These calculated values have been blurred a little, so none is exact

Substitutional Hf on the La sublattice paired with a missing O atom in A-type La2O3 was studied in approximate HSE06 (remark: a level of Hf_La(0) may be missing), where its neutral complex dissociation energy equals 0.02 eV.
The Be_Si-Sc_Si pair in 4H-SiC was studied in approximate HSE06 (remark: Be_Si–Sc_Si can rearrange into a lower defect), where its pair binding energy (Be_Si(0) + Sc_Si(0) → Be_Si–Sc_Si(0)) equals 1.06 eV.
Within approximate HSE06, Mg on Hf's site next to Y on Hf's site in monoclinic HfO2 is found to have a 0/-1 charge-state transition energy above the VBM of 1.06 eV.